ML estimates (not first-principles results).

SrMg2As2 (space group I4/mmm, #139) was studied in ML-r²SCAN, where its bulk modulus equals 47 GPa. Within ML-r²SCAN, VFeCo2P2 (space group Pmc2_1, #26) is found to have a DOS spin polarization at E_F of 10 %. Within ML-r2SCAN with HSE06 band edges, HfRh on GaN(10-10) (remark: this method failed a lab check) is found to have a p-type SBH of 2.45 eV. Within ML-r²SCAN, MoZr4N (space group C2/c) is found to have an ε″ (interband, 0.75 eV) of 50.7. Within ML-r2SCAN+rVV10 shifted to the HSE06 gap, Li14H15N5Mg (space group C2/m, #12) is found to have an ideal solar cell efficiency for a 0.5 μm thick absorber with direct absorption only of 0.7 %. Within ML-r²SCAN, CaZnGa2Al (space group I-4m2, #119) is found to have a density of 4.70 g/cm³. Within ML-r2SCAN+rVV10, La5SbTe4 (space group I4/mmm, #139) is found to have a C33 of 150 GPa. Within ML-r²SCAN, Ba2Li2Y3Si6Ni4 (space group P2_1/m, #11) is found to have a ratio of bulk modulus to shear modulus of 1.64. a-Si0.58Al0.22B0.2Ox was studied in ML-r2SCAN+rVV10 (remark: a learned potential made the glass), where its mean cation coordination number equals 3.82. Within ML-r2SCAN shifted to the HSE06 gap, dibromine pentoxide (space group P2_1/c, #14) is found to have a direct optical absorption onset E_onset at 1 μm⁻¹ of 4.31 eV. Within ML-r²SCAN, MgCdZnAs2 (space group P4_2/nmc, #137) (at 300 kelvin) is found to have a median free path of the heat carriers of 14.3 nm. ScSrSe3 (space group P2_1/m, #11) was studied in ML-r2SCAN+rVV10, where its width of the photon-energy range with hyperbolic dispersion equals 1.260 eV.